Predictions of a model fitted to DFT for known or invented materials (not simulated directly):

| Compound | Symmetry | Case | Method | Remark | Result |
|---|---|---|---|---|---|
| glassy Na₂O/Sc₂O₃-doped SiO₂ (6 mol% Na₂O and 3.8 mol% Sc₂O₃) | - | - | ML-r²SCAN+rVV10 | a learned potential made the glass | density (d) 2.3 g/cc |
| orthorhombic Ir₂MnB | Cmcm, orthorhombic | - | ML-r²SCAN | - | bulk modulus K 249 GPa |
| EuSi2 on BP(001) | - | - | ML-r²SCAN with HSE06 band edges | this method failed a lab check | electron barrier height 1.0 eV |
| 4H-SiC(0001̄)–α-FeSi₂ interface | - | - | ML-r²SCAN with HSE06 band edges | this method failed a lab check | electron barrier height 1.1 eV |
| glassy Hf₀.₇Si₀.₃O₁.₀₂N₀.₆₅ | - | - | ML-r²SCAN with HSE06's shift | a learned potential made the glass; this method failed a lab check | predicted optical band gap (Tauc) 3.8 eV |
| P4/nmm BiOF(001)/P3̄m1 Nd₂O₂Se(0001) | - | - | ML-r²SCAN+rVV10 | this method failed a lab check | work of separation 0.8 J/m2 |
| amorphous Ge34Si10Se47Te9 | - | - | an ML model of a learned potential | - | mass per unit volume 4.3 g/cc |
| Ge | Fd-3m | interstitial H | ML-r²SCAN | further charges may be stable | acceptor level (0/-1) above E_v 0.6 eV |
| Cs2MgTi2O6 | C2221 | - | ML-r²SCAN | - | high-frequency dielectric constant 3.1 |
| triclinic CaBr₂TeSe₃ | P1, triclinic | - | ML-HSE | - | high-frequency dielectric constant 7.1 |
| tetragonal BiRbF₄ | P4/mmm, tetragonal | - | ML-r²SCAN | - | predicted band gap 4.4 eV |
| NaNbO₃/K₀.₅Ag₀.₅TaO₃ (substrate: La₀.₅Y₀.₅ScO₃(001)) | - | - | an ML model of a dielectric-dependent hybrid with spin–orbit coupling | this method failed a lab check | E_c(second layer) - E_c(first layer) 0.5 eV |
| triclinic NbCr₂AlO₆ | P1̄, triclinic | T/K = 300 | ML-r²SCAN+U | - | κ_lat without phonon-isotope scattering 15 W m-1 K-1 |
| glassy Se₄₂Ge₃₈Sb₁₄Te₆ | - | - | ML-r²SCAN with HSE06's shift | a learned potential made the glass; this method failed a lab check | predicted optical band gap (Tauc) 0.7 eV |
| tetragonal V₂AlHfHO₈ | I4/m, tetragonal | - | ML-r²SCAN | - | effective hole mass 6 m₀ |
| P3̄m1 BaMg₂P₂(0001)/Fm3̄m MgSe(100) | - | - | ML-r²SCAN+rVV10 | this method failed a lab check | work of separation 0.8 J/m2 |